According to ML-r2SCAN, orthorhombic AlRh₂Nd₂ (Cmce) has a mean sound speed of 1.86 km/s.

At the ML-r2SCAN level, tetragonal Ta₂W₂C₃N (I4/mmm) shows a states at Fermi level of 0.335 per eV per atom.

According to ML-r2SCAN, cubic TaPtNi₃ (Pm3̄m) has a longitudinal sound speed of 5.13 km/s.

According to ML-r2SCAN, Co2Ni2Rh (C2/m) has an elastic constant (C12) of 184 GPa.